# Values estimated by a neural network for known or invented materials (not simulated directly)

According to ML-HSE06 hybrid DFT, BeAl$_4$Sn$_2$Pb$_{26}$S$_{35}$ (Cc, #9) has an electronic permittivity of 9.

According to ML-r2SCAN meta-GGA, Zn$_{10}$Te$_3$Se$_2$O$_8$ (P6$_3$/m, #176) has an electronic permittivity by r2SCAN of 5.7.